Estimated by a model fitted to DFT

Task: estimate the surrogate HSE06 result for the 1NN complex of the P_Si substitutional defect with a single H interstitial in silicon.
Answer: Fermi-level-dependent binding energy at the conduction band's bottom 0.95 eV